Estimated by a model fitted to DFT

TbMg(100)/AlB2-type YSi2(10-10) by surrogate r²SCAN+rVV10 -> work of separation 2.68 J/m²
SrCaGe(001)/trigonal GeO2(10-10) by surrogate r²SCAN+rVV10 -> work of separation 2.79 J/m²
Fd-3m HfMo2(110) on R-3 ZnTiO3(10-14) by surrogate r²SCAN+rVV10 (remark: this method failed a lab check: work of separation) -> work of separation 3.2 J/m²
YB12(110)/YbIn(110) by surrogate r²SCAN+rVV10 -> work of separation 3.04 J/m²